Task: estimate the ML-r2SCAN+U result for a neutral missing O atom in monoclinic AsP2O7 (P21, no. 4) (O-rich limit).
Answer: change in total magnetic moment -0.03 μ_B

Q: What does ML-DFT (r2SCAN) give for a neutral missing Nb atom in tetragonal Sb2NbPd9 (P4/mmm, no. 123) (Nb-rich limit)?
A: The change in total magnetic moment is -0.01 μ_B.

Q: What does ML-DFT (r2SCAN) give for a neutral missing Nb atom in L12 NbIr3 (Nb-rich limit)?
A: The change in total magnetic moment is 0.00 μ_B.

Q: What does ML-DFT (r2SCAN) give for a neutral missing Y atom in hexagonal YOIn (P-62m, no. 189) (Y-rich limit)?
A: The change in total magnetic moment is 0.00 μ_B.

Q: What does ML-DFT (r2SCAN) give for a neutral Al vacancy in Ca2AlO2N (Cmc21) (Al-rich)?
A: The change in total magnetic moment is 1.00 μ_B.

Q: What does ML-DFT (r2SCAN) give for a neutral missing C atom in rhombohedral BaMg(CO3)2 (R-3, no. 148) (C-rich limit)?
A: The change in total magnetic moment is 0.04 μ_B.

Q: What does ML-DFT (r2SCAN) give for a neutral missing Cu atom in tetragonal LaCu2Sn2 (I4/mmm, no. 139) (Cu-rich limit)?
A: The change in total magnetic moment is 0.00 μ_B.

Q: What does ML-r2SCAN+rVV10 give for a neutral missing Cu atom in orthorhombic C14H12CuN5O8 (Aea2, no. 41) (Cu-rich limit)?
A: The change in total magnetic moment is 0.97 μ_B.